Neither calculated nor measured, every value below is a machine-learned model's estimate of what the named method would find. Some random noise has been added.

At the ML-estimated r2SCAN level, the best-site segregation energy (interface minus semiconductor interior) for an interstitial S atom at an interface site in the Mg/Si(001) stack (remark: an idealized interface) is -3.6 eV.
In the ML-estimated r2SCAN description of an interface between TaB and Si(110) containing Sb at a site normally held by Si (remark: an idealized interface), the interface segregation energy (lowest-energy interface site minus semiconductor bulk site) is -1.1 eV.
At the ML-estimated r2SCAN level, the dopant segregation energy for substitutional Al on the Ge site at the junction of Ta5Si3 and Ge(001) (remark: an idealized interface) is -0.86 eV.
In the ML-estimated r2SCAN description of Te on a host lattice site at the buried interface of Ta5Si3-covered SiGe(001) (remark: an idealized interface), the interface segregation energy (referenced to the dopant inside the semiconductor, negative if the best interface site attracts it) is about -2.4 eV.
In the ML-estimated r2SCAN description of an interstitial B atom located at the SiGe(110)/CoSi2 boundary (remark: an idealized interface), the segregation energy (negative when the best interface site is more stable than a site inside the semiconductor) is -2.2 eV.
Going by ML-estimated r2SCAN, the solute segregation energy (energy with the dopant at its preferred interface site less that with it in the semiconductor) for VRh3 (relaxed from COD 1523066) on SiGe(001) with O at an interstitial site at the interface (remark: an idealized interface) should be -0.86 eV.
The ML-estimated r2SCAN prediction for the bulk-to-interface transfer energy (dopant energy at the best interface site minus that in the semiconductor) of interstitial Ru placed at the ScNiSi-on-Si(111) interface (remark: an idealized interface) is about -1.28 eV.
According to ML-estimated r2SCAN, the dopant segregation energy (best interface site relative to the semiconductor interior, negative if the interface is preferred) for one Cr atom in an interstitial position at the plane of contact between amorphous Ca0.8Ge0.2O1.2 and SiGe(001) (remark: an idealized interface; a learned potential made the glass) equals -1.7 eV.
For the Pt_i defect where LaSi2 meets SiGe(110) (remark: an idealized interface), ML-estimated r2SCAN gives the segregation energy as -2.9 eV.
The ML-estimated r2SCAN value of the segregation energy (energy change on moving the dopant from inside the semiconductor to its most stable interface site) for interstitial Li at the boundary between Si(001) and a film of Ir (remark: an idealized interface) is about -1.5 eV.
For the interfacial segregation energy for one Sb atom in place of a host Si atom at an interface site in the ErSb/SiGe(110) stack (remark: an idealized interface), the ML-estimated r2SCAN value is -1.5 eV.
